All values below are estimates from a machine-learned model of what the named method would give, not calculations or measurements. Some random noise has been added.

Checked the ML-estimated r2SCAN interface segregation energy (referenced to the dopant inside the semiconductor, negative if the best interface site attracts it) for interstitial Cl at the amorphous In0.8Nb0.2O1.7/Si(001) interface (remark: an idealized interface; a learned potential made the glass) and got -4.2 eV.
Within ML-estimated HSE06, the binding energy (neutral pair relative to its separate neutral parts, positive if bound) for the nearest-neighbour pair of a single Zn interstitial and a single Hf atom replacing Si in SiGe comes to about 2.6 eV.
Using ML-estimated r2SCAN, we find that the segregation energy (final minus initial energy as the dopant leaves the semiconductor interior for the best interface site) for a single N interstitial at the interface of TaGe2 (CrSi2 type) on Si(110) (remark: an idealized interface) is -2.23 eV.
Within the ML-estimated HSE06 approximation, the defect-defect binding energy for a single vanadium atom replacing Zn next to a vacancy on the Zn sublattice in ZnS (remark: all defects neutral) takes the value 4.1 eV.
The ML-estimated HSE06 value of the neutral-pair binding energy (positive when the pair is more stable than its separate neutral parts) for substitutional Ca on the Ge site and a vacant Ge site on neighbouring sites in SiGe (F-43m) is 3.0 eV.
Entry for the Pd interstitial bound to a vacancy decorated with two N on adjacent substitutional sites in Si (Fd-3m) (remark: all defects neutral): ML-estimated HSE06 interstitial trapping energy = about 2.8 eV.
The minimum segregation energy (interface minus semiconductor interior, at the most favourable site) obtained with ML-estimated r2SCAN for the TiIr/Si(110) heterointerface hosting W at an interstitial site (remark: an idealized interface) is -2.71 eV.
